monoclinic TlCuPSe3 (P2_1/c), (10-1)-oriented surface | ML-r²SCAN+rVV10 | ionization potential 5.08 eV
trigonal Cd2O(OH)2 (P-3m1), (01-11)-oriented surface | ML-r²SCAN | ionization potential 5.37 eV
tetragonal TmSb2O4F (P4/mmm), (112)-oriented surface | ML-r²SCAN+rVV10 (remark: 4f levels left out) | ionization potential 5.51 eV
orthorhombic Ca2ZnHfS5 (Cmc2_1), (110)-oriented surface | ML-r²SCAN | ionization potential 5.84 eV
tetragonal Ir2WO6 (P4_2/mnm), (001)-oriented surface | ML-r²SCAN | ionization potential 4.59 eV
rhombohedral CaB2Se4 (R-3m), (0001)-oriented surface | ML-r²SCAN+rVV10 | ionization potential 5.76 eV
monoclinic Ga2SiS5 (Pc), (010)-oriented surface | ML-r²SCAN | ionization potential 6.43 eV
monoclinic Zn3(TaO4)2 (P2_1/c), (100)-oriented surface | ML-r²SCAN | ionization potential 6.88 eV
rhombohedral Lu3YO6 (R-3), (21-34)-oriented surface | ML-r²SCAN+rVV10 | ionization potential 4.62 eV
orthorhombic MgPdO3 (Cmcm), (001)-oriented surface | ML-r²SCAN+rVV10 | ionization potential 6.13 eV
monoclinic PbTiO4 (C2/c), (001)-oriented surface | ML-r²SCAN+D4 | ionization potential 7.44 eV
orthorhombic CaMg2F6 (Pbcn), (311)-oriented surface | ML-r²SCAN | ionization potential 8.51 eV
cubic Rb7NaSi8 (Pa-3), (111)-oriented surface | ML-r²SCAN | ionization potential 2.38 eV
tetragonal AuScSe2 (I-42d), (100)-oriented surface | ML-r²SCAN+rVV10 | ionization potential 5.89 eV
trigonal Sc4Cr2O9 (P-3c1), (0001)-oriented surface | ML-r²SCAN+U | ionization potential 4.56 eV
orthorhombic CsYO2 (Pna2_1), (110)-oriented surface | ML-r²SCAN | ionization potential 2.93 eV
monoclinic Sr(PuO3)2·H2O (P2_1/c), (11-1)-oriented surface | ML-r²SCAN | ionization potential 6.17 eV
tetragonal FrLiMnS2 (I-4m2), (101)-oriented surface | ML-r²SCAN | ionization potential 3.66 eV
orthorhombic NdMoN3 (Pna2_1), (100)-oriented surface | ML-r²SCAN (remark: 4f levels left out) | ionization potential 5.48 eV
rhombohedral NdOF (R-3m), (0001)-oriented surface | ML-r²SCAN+rVV10 (remark: 4f levels left out) | ionization potential 6.31 eV
II-Ni4Nb2O9, (102)-oriented surface | ML-r²SCAN | ionization potential 5.65 eV
tetragonal Sr3Lu2O5Cl2 (I4/mmm), (001)-oriented surface | ML-r²SCAN | ionization potential 6.20 eV
monoclinic K5TlSe4 (P2_1/m), (001)-oriented surface | ML-r²SCAN+rVV10 | ionization potential 3.69 eV
Mg3CdGa4F16 (Cmmm), (100) surface | ML-r²SCAN+U | ionization potential 6.62 eV